# Output of a DFT surrogate for known or invented materials

compound	theory	potential step due to the interface dipole [eV]
Fm-3m PrH2(110) on P-4m2 InGaAs2(001) [zincblende (100)]	ML-r2SCAN+rVV10	-2.5